Estimated by a model fitted to DFT

Pm-3m YMg(111) on Pa-3 RuTe2(100) was studied in ML-estimated r2SCAN+rVV10 (remark: this method failed a lab check: work of separation), where its W_sep equals 2.59 J/m².
Within ML-estimated r2SCAN+rVV10, ZrOS (100) (P2₁3) with a BN (100) (F-43m) overlayer is found to have a W_sep of 2.63 J/m².
Within ML-estimated r2SCAN+rVV10, GeSe (001) (Pnma) with an Al (110) (Fm-3m) overlayer (remark: this method failed a lab check: work of separation) is found to have a W_sep of 0.76 J/m².
Zr (0001) (P6₃/mmc) with a Cr₂AlC (10-10) (P6₃/mmc) overlayer was studied in ML-estimated r2SCAN+rVV10, where its W_sep equals 3.23 J/m².
Within ML-estimated r2SCAN+rVV10, an Au (001)/Mo₅Si₃ (101) stack (remark: this method has passed no lab check, and failed one on pairs that react) is found to have a W_sep of 2.92 J/m².
Within ML-estimated r2SCAN+rVV10, Y₂Si₂O₇ (110) (C2/m) with a BaAu₂O₄ (101) (I4₁/a) overlayer is found to have a W_sep of 1.04 J/m².
Within ML-estimated r2SCAN+rVV10, TaRu (101) (P4/mmm) with a CrO₂ (100) (P4₂/mnm) overlayer is found to have a W_sep of 3.7 J/m².
Within ML-estimated r2SCAN+rVV10, MoC (10-11) (P-6m2) with a TaNi₂ (110) (I4/mmm) overlayer is found to have a W_sep of 4.66 J/m².